Estimates, from a fitted model

# ML-estimated Debye temperature [K]; ML-estimated bulk modulus K [GPa]; ML-estimated thermal conductivity λ [W/mK]; ML-estimated Young's modulus [GPa]
BaNiAsF: 258, 64, 3.52, 76
CuIr2Te3.92S0.08: 160, 80, 3.53, 66
GaC8O5 [P21/c]: 289, 18, 5.9, 23.9
BaHf2: 148, 36, 7.5, 49.2
In0.9Ga0.1As: 248, 60, 8.8, 73
LuGa2Zn5: 316, 90, 30.9, 122
DyAl4Fe: 461, 100, 6.1, 172
DyAl4Pt: 378, 110, 26.2, 169
InPt2Pb: 185, 120, 28.5, 102
SrCo1.84Ni0.16As2: 263, 65, 12.1, 93
Ho3Cr3Ag3SbO9: 348, 130, 1.62, 143
PmPd2As2: 261, 100, 18.8, 110
ZrV2Al4: 569, 130, 14.2, 222
Ti2.07Al2.898Ni0.258Ge0.774 [P63/mmc]: 543, 120, 9.4, 194
BaZr5AsSb4: 275, 90, 4.39, 132
LaFeGe: 254, 68, 2.68, 86
Er0.5Y0.5Ni4Cd: 326, 140, 22.5, 158
Pr2Ti2O7: 500, 170, 1.76, 218
HoCu2B2: 414, 140, 38.8, 189
Rh2Mo3As3 [P-6m2, No. 187]: 345, 200, 7.3, 214
Ti2Hg2O7: 319, 160, 1.87, 130
Cu2CrGa: 299, 120, 30.8, 116
LiZnRe2C: 318, 170, 15.5, 226
Al3InFe4: 450, 150, 7.8, 187
NaCrS0.6Se1.4: 303, 56, 2.01, 79
Mg3Rh4Ge4: 325, 130, 8.7, 144
ZnCr2Se2Br4: 190, 26, 1.62, 37.5
La2Cd3Cu9Si7: 374, 110, 28.8, 156
Zr6Cr7: 304, 120, 7.0, 98
VCe2IO7: 322, 90, 1.66, 98
CsGeSN: 193, 32, 1.94, 37.3
CdMgO2: 505, 150, 7.9, 189